Output of a DFT surrogate for materials that may not exist (not simulated directly):

Calculations on the (001) surface of InNbO4 in P21/c (from the bulk band edges) with ML-r2SCAN+U yield a VBM depth below vacuum of 7.3 eV.

Calculations on the (01-12) surface of Ba3BiN in R-3m (from the bulk band edges) with ML-DFT (r2SCAN) yield a VBM depth below vacuum of 2.7 eV.

Calculations on the (100) surface of Ba3ScPu2O9 in C2/c (from the bulk band edges) with ML-DFT (r2SCAN) yield a VBM depth below vacuum of 3.4 eV.

Calculations on the (010) surface of SmAgUO5 in Pbca (from the bulk band edges) with ML-DFT (r2SCAN) (remark: 4f levels left out) yield a VBM depth below vacuum of 6.0 eV.

Calculations on a MgInNSe(11-20) slab in R3m (from the bulk band edges) with ML-hybrid DFT (HSE06) yield a VBM depth below vacuum of 5.7 eV.

With ML-hybrid DFT (HSE06), we obtain for an AlNbO4(111) slab in F-43m (from the bulk band edges) a VBM depth below vacuum of 9.4 eV.

Calculations on a MgMoO4(111) slab in P2/c (from the bulk band edges) with ML-r2SCAN+U yield a VBM depth below vacuum of 8.1 eV.

With ML-hybrid DFT (HSE06), we obtain for a (21-2) slab of CaAlO(AsO4) in P-1 (from the bulk band edges) a VBM depth below vacuum of 8.6 eV.

With ML-r2SCAN+U, we obtain for the (111) surface of SrCr3(P2O7)2 in P21/c (from the bulk band edges) a VBM depth below vacuum of 4.8 eV.

With ML-hybrid DFT (HSE06), we obtain for the (001) surface of C16H18O3 in P21 (from the bulk band edges) a VBM depth below vacuum of 5.8 eV.

With ML-r2SCAN+rVV10, we obtain for a CsSi3As3(230) slab in Pmn21 (from the bulk band edges) a VBM depth below vacuum of 4.2 eV.

With ML-r2SCAN+rVV10, we obtain for a CuGa2AsTe2(001) slab in I-4m2 (from the bulk band edges) a VBM depth below vacuum of 4.4 eV.

Calculations on a CaCuZr4O10(001) slab in P4/ncc (from the bulk band edges) with ML-hybrid DFT (HSE06) yield a VBM depth below vacuum of 7.4 eV.

With ML-hybrid DFT (HSE06), we obtain for the (100) surface of Ca2PtS4 in Pbam (from the bulk band edges) a VBM depth below vacuum of 5.8 eV.

With ML-r2SCAN+U, we obtain for a BaZn2(AsO4)2(0001) slab in R-3 (from the bulk band edges) a VBM depth below vacuum of 5.8 eV.

Calculations on a KIn3S5(112) slab in C2/m (from the bulk band edges) with ML-DFT (r2SCAN) yield a VBM depth below vacuum of 6.2 eV.

Calculations on the (110) surface of YAgS4 in P4/nbm (from the bulk band edges) with ML-r2SCAN+rVV10 yield a VBM depth below vacuum of 5.0 eV.

Calculations on a TlHgSbTe3(010) slab in Cmc21 (from the bulk band edges) with ML-hybrid DFT (HSE06) yield a VBM depth below vacuum of 4.4 eV.

Calculations on a Nd2MgZrO6(001) slab in P21/c (from the bulk band edges) with ML-hybrid DFT (HSE06) (remark: 4f levels left out) yield a VBM depth below vacuum of 6.0 eV.

Calculations on a Rb2MgI4(100) slab in P21/m (from the bulk band edges) with ML-hybrid DFT (HSE06) yield a VBM depth below vacuum of 6.2 eV.

Calculations on the (102) surface of Zn2RhF7 in P21/c (from the bulk band edges) with ML-DFT (r2SCAN) yield a VBM depth below vacuum of 7.8 eV.

With ML-hybrid DFT (HSE06), we obtain for the (111) surface of Ba4SrFeW2O12 in P2/m (from the bulk band edges) a VBM depth below vacuum of 3.9 eV.

Calculations on the (0001) surface of NaTlSrF6 in P-31c (from the bulk band edges) with ML-DFT (r2SCAN) yield a VBM depth below vacuum of 9.3 eV.

With ML-DFT (r2SCAN), we obtain for a BaHoBiPdO5(101) slab in Pnma (from the bulk band edges) (remark: 4f levels left out) a VBM depth below vacuum of 3.7 eV.

Calculations on the (001) surface of Mg2HgZn2Te5 in I-4m2 (from the bulk band edges) with ML-r2SCAN+rVV10 yield a VBM depth below vacuum of 5.3 eV.

Calculations on a Cu3TaSe2S2(110) slab in F-43m (from the bulk band edges) with ML-hybrid DFT (HSE06) yield a VBM depth below vacuum of 5.3 eV.

With ML-hybrid DFT (HSE06), we obtain for a MgMnSe2(110) slab in P-4m2 (from the bulk band edges) a VBM depth below vacuum of 6.8 eV.

With ML-hybrid DFT (HSE06), we obtain for a ZnTe2O5(110) slab in Pbcn (from the bulk band edges) a VBM depth below vacuum of 6.7 eV.

With ML-r2SCAN+rVV10, we obtain for an AgCd2AlTe4(101) slab in I-42m (from the bulk band edges) a VBM depth below vacuum of 5.4 eV.

With ML-DFT (r2SCAN), we obtain for a LiPrTi2O6(100) slab in Pmc21 (from the bulk band edges) (remark: 4f levels left out) a VBM depth below vacuum of 6.7 eV.

Calculations on a Zn32O16SeS15(100) slab in I-4 (from the bulk band edges) with ML-hybrid DFT (HSE06) yield a VBM depth below vacuum of 6.5 eV.

Calculations on the (010) surface of Ga2TaO5 in Pna21 (from the bulk band edges) with ML-DFT (r2SCAN) yield a VBM depth below vacuum of 6.8 eV.